# Approximate values from a learned model for materials that may not exist (not calculations)

Within ML-HSE06 on a learned potential's paths, Zn diffusing interstitially in Zn2(TeO3)Br2 (Pccn, no. 56) (ion charge: 2, path: the easiest) is found to have a migration energy ΔEm of 0.7 eV. PbTiO3/Sr0.5Ca0.5HfO3 on PbHfO3(001) was studied in an ML model of a dielectric-dependent hybrid + spin-orbit coupling (remark: this method failed a lab check), where its conduction band step from PbTiO3 to Sr0.5Ca0.5HfO3 equals 2.7 eV. Within ML-DFT (r2SCAN), Rb2GeCl6 (Fm-3m) (remark: without LO-TO splitting) is found to have a top zone-centre optical mode of 322 cm⁻¹. Within ML-r2SCAN+rVV10 with HSE06 band edges, orthorhombic ZnGeN2(010) on rhombohedral YOF(0001) is found to have a valence band step from YOF to ZnGeN2 of 1.5 eV. Rh(111) on BaWO4(001) (scheelite structure) was studied in ML-r2SCAN+rVV10 with HSE06 band edges, where its barrier height ΦBn equals 2.4 eV. A Ni substitutional on W in WMoS4 (tungsten molybdenum sulfide) (P-6m2, no. 187) was studied in ML-hybrid DFT (HSE06) (remark: further charges may be stable), where its transition level ε(0/-) measured from the VBM equals 0.7 eV. Within ML-r2SCAN+rVV10, K3TlBi2Te6 (potassium thallium bismuth telluride) (Cm, no. 8) is found to have a predicted band gap of 0.6 eV. Within ML-DFT (r2SCAN), In2GeReO6 (P2_1/c, no. 14) is found to have a formation energy of -1.6 eV per atom. Zn2OS (Cmc21) was studied in ML-DFT (r2SCAN), where its bulk elastic modulus equals 104 GPa. trigonal Sc2C(01-11) on monoclinic HgCdO2(100) was studied in ML-r2SCAN+rVV10 (remark: this method failed a lab check), where its work of separation W_sep equals 4.3 J/m². V on Hf's site in HfMo2O8 (Pba2) was studied in ML-r2SCAN with HSE06 band edges (remark: further charges may be stable), where its transition level ε(+/0) measured from the VBM equals 2.2 eV. the WIr/ZnTe(110) contact was studied in ML-DFT (r2SCAN), where its specific interface energy γi equals 1.6 J/m². An isolated S solute atom in manganese (I-43m, no. 217) was studied in ML-DFT (r2SCAN), where its dissolution energy from the elemental solute equals -0.6 eV. LiHf2N3 (P3112) was studied in ML-DFT (r2SCAN), where its shear modulus G equals 126 GPa. Within ML-r2SCAN+rVV10, glassy Hf0.67Sn0.33O2 (remark: a learned potential made the glass) is found to have an energy of formation ΔEf of -3.0 eV per atom. SmMn2Co2B (P4mm) was studied in ML-DFT (r2SCAN), where its shear modulus G equals 66 GPa. a crystalline TiAlN2 electrode on amorphous SiO2 was studied in ML-DFT (r2SCAN) (remark: a learned potential made the glass), where its work of separation with slabs frozen at the interface geometry equals 1.2 J/m². Mg3Sr3(AsO4)4 (P2_1/c, no. 14) was studied in ML-hybrid DFT (HSE06), where its predicted band gap equals 5.7 eV. Within ML-DFT (r2SCAN), Si and O on each other's sites in BeSi4O9 (Aem2) (charge: 0) is found to have a formation energy of a close antisite pair of 10.1 eV. SnGe4Te4Se (R3m, no. 160) was studied in ML-hybrid DFT (HSE06), where its predicted band gap equals 0.7 eV. Within ML-DFT (r2SCAN), a solid solution of tungsten in aluminum at a temperature of 800 K is found to have a Gibbs energy of GB segregation of -0.3 eV. Within ML-DFT (r2SCAN), Hf5Si3 on AlP(001) is found to have a specific interface energy γi of 0.7 J/m². Within ML-DFT (r2SCAN), the Al-Zn-Cd-Ag compound Al3ZnCdAg4 (P4/m, no. 83) is found to have a bulk elastic modulus of 95 GPa. Within ML-DFT (r2SCAN), the Al-Mo-Pt compound Al10MoPt (P4/mmm, no. 123) is found to have a formation energy of -0.3 eV per atom.